Task: estimate the ML-r2SCAN shifted to the HSE06 gap result for TaNb2O7H in Cmmm.
Answer: n_∞ 2.26

Task: estimate the ML-DFT (r2SCAN) result for Ir1 Mg1 O6 Pd1 in P-31c.
Answer: elastic constant C33 152 GPa